These calculated values have been blurred a little, so none is exact

Ca on Ga's site next to Cd on Ga's site in wurtzite GaN (space group P63mc) was studied in approximate HSE06, where its binding energy (positive if they attract) (between neutral defects) equals 0.38 eV. Within approximate HSE06, a N_O-V_O pair in HfO2 (space group No. 29) (remark: the host may rearrange around N_O–v_O(+7); N_O–v_O(+7) may not be converged; the host may rearrange around N_O(+5); N_O(+5) may not be converged; a level of N_O–v_O may be missing) is found to have a binding energy (positive if they attract) (N_O(+5) + v_O(+2) → N_O–v_O(+7)) of -0.85 eV. A F_O-H_i pair in alpha-Al2O3 (space group No. 167) was studied in approximate HSE06, where its binding energy (positive if they attract) (F_O(+1) + H_i(+1) → F_O–H_i(+2)) equals -0.02 eV. A Mg_Hf-Mg_Hf pair in ordered Hf0.5Zr0.5O2 (space group No. 7) (an ordered alloy) was studied in approximate HSE06 (remark: the host may rearrange around Mg_Hf–Mg_Hf(0); the host may rearrange around Mg_Hf(0)), where its binding energy (positive if they attract) (between neutral defects) equals 1.8 eV. Within approximate r2SCAN, Fe diffusing interstitially in monoclinic ZrO2 (q=+3, unpaired electrons: 3) (remark: If the spin changes on the way, to 5 unpaired electrons, the barrier in r2SCAN could be as low as 2.87 eV; If the spin changes on the way, to 5 unpaired electrons, the barrier in HSE06 could be as low as 2.59 eV) is found to have a migration barrier (along [1 0 1]) of 3.6 eV. Br diffusing interstitially in β-Si3N4 (q=-1) was studied in approximate r2SCAN, where its migration barrier (along [0 0 1]) equals 0.22 eV. A V_Si-H_i pair in zinc-blende SiC was studied in approximate HSE06 (remark: v_Si–H_i(+1) can rearrange into a lower defect; v_Si–H_i can rearrange into a lower defect; v_Si can rearrange into a lower defect), where its binding energy (positive if they attract) (v_Si(0) + H_i(+1) → v_Si–H_i(+1)) equals 2.12 eV.